These calculated values have been blurred a little, so none is exact

| formula | space group | system | method | remark | migration energy (in all three dimensions) [eV] |
|---|---|---|---|---|---|
| Cu2O | Pn-3m | Mo migration by the interstitial mechanism, cuprite, charge +2 | approximate HSE06 | The search reached its limit of time before it had tried every likely hop, so a lower path is likelier than usual | 1.1 |